Estimates for ideal, clean interfaces

crystal	method	remark	work of separation W_sep [J/m2]
tetragonal Ti2N (110)/orthorhombic Ag3Sn (100) junction	ML-r2SCAN+rVV10	-	3.06
fcc Ac (111)/cubic YbHg (110) junction	ML-r2SCAN+rVV10	-	1.68
Immm V3B4(001) on Fddd TiSi2(010)	ML-r2SCAN+rVV10	-	4.16
R-3m MoB2(01-12) on Fm-3m Pd(100)	ML-r2SCAN+rVV10	-	4.18
Fm-3m ZrN(100) on P-421m BaTe3(100)	ML-r2SCAN+rVV10	this method failed a lab check: work of separation	1.25
tetragonal CoPt (101)/rhombohedral BaGeF6 (11-20) junction	ML-r2SCAN+rVV10	this method failed a lab check: work of separation	0.37
4H SiC (10-10)/tetragonal Ba2HfS4 (001) junction	ML-r2SCAN+rVV10	-	1.13
orthorhombic PtSi (100)/α-Li3N (10-10) junction	ML-r2SCAN+rVV10	this method failed a lab check: work of separation	2.49
hexagonal Nb2GaC (10-10)/β-Mg2Si (110) junction	ML-r2SCAN+rVV10	this method failed a lab check: work of separation	1.72
α-MoGe2 (001)/bcc V (100) junction	ML-r2SCAN+rVV10	-	4.91
tetragonal Nb5Te4 (110)/cubic BN (100) junction	ML-r2SCAN+rVV10	this method failed a lab check: work of separation	1.25
α-Ti3SiC2 (0001)/orthorhombic Ru2Si (001) junction	ML-r2SCAN+rVV10	-	5.01